Estimated by a model fitted to DFT

estimated r2SCAN+rVV10 gives Cu3Au-type VIr3 (100)/hexagonal Na3Sb (0001) (remark: this method failed a lab check: work of separation) an ideal work of separation (W_sep) of 1.6 J/m².
estimated r2SCAN+rVV10 predicts that Im-3m Cs(110) on Cmcm NaAlF4(010) (remark: this method failed a lab check: work of separation) has an ideal work of separation (W_sep) of 0.3 J/m².